Zn2Ti3O8 in Pc was studied in ML-r²SCAN, where its bulk elastic modulus equals 173 GPa. the Zn0.25Mg0.75S/ZnS0.375Se0.625 interface, (110) orientation, at the in-plane lattice constant of ZnSe0.9375Te0.0625 was studied in ML-HSE06 with spin–orbit coupling (remark: this method failed a lab check), where its ΔE_v (Zn0.25Mg0.75S relative to ZnS0.375Se0.625) equals -1.17 eV. Within ML-r²SCAN, Li2YScC2 in P-4m2 is found to have an E_form of -0.22 eV/atom. Within ML-r2SCAN+rVV10, CN3TeO2F3 in P2_1/c is found to have a CBM effective mass of 5.3 m_0. Within ML-r²SCAN, Mn3Hf on a-SiO2 (remark: a learned potential made the glass) is found to have a work of adhesion W_ad for rigid separation of 2.35 J m⁻². Within ML-r2SCAN+rVV10, Ba4Mg3BeS8 in Pnma is found to have a bulk elastic modulus of 50.1 GPa. Within ML-r²SCAN, La-doped Al at 650 K is found to have a grain boundary segregation free energy of -1.80 eV. Sn4VSSe2 in P2/m was studied in ML-r2SCAN+rVV10, where its ω_p equals 3.09 eV.